intermetallic Ba₅Zn₈Ga₇Au₁₁ (space group Ama2, No. 40)
functional: ML-r2SCAN
estimated band-gap energy: 0.00 eV

intermetallic Mn₂Au₃Zn (space group Pmn2₁, No. 31)
functional: ML-r2SCAN
estimated band-gap energy: 0.00 eV

Ge1 Mn4 Se2 (space group C2/m, No. 12)
functional: ML-r2SCAN
estimated band-gap energy: 0.50 eV

Fe5Ge4S6 (space group P21/c)
functional: ML-r2SCAN
estimated band-gap energy: 0.00 eV

Al1 Cu1 Hf4 Ru1 Si1 (space group Amm2, No. 38)
functional: ML-r2SCAN
estimated band-gap energy: 0.00 eV

F3 I1 O2 Ti1 (space group P2₁2₁2₁, No. 19)
functional: ML-r2SCAN
estimated band-gap energy: 2.86 eV

Cu4HfSe4 (space group P-43m)
functional: ML-r²SCANh
estimated band-gap energy: 2.24 eV

F1 H1 Mg1 O1 (space group P6₃mc, No. 186)
functional: ML-r²SCAN+rVV10
estimated band-gap energy: 5.66 eV

Bi1 C2 Nb4 Sn1 (space group P6̄m2, No. 187)
functional: ML-r2SCAN
estimated band-gap energy: 0.00 eV

NaBi3O4F2 (space group P1)
functional: ML-r2SCAN
estimated band-gap energy: 2.84 eV

As1 Cu1 Ta2 Te2 (space group Cmme, No. 67)
functional: ML-r2SCAN
estimated band-gap energy: 0.00 eV

indium gallium nitride In₂GaN₃ (space group Cmc2₁, No. 36)
functional: ML-PBEsol
estimated band-gap energy: 0.24 eV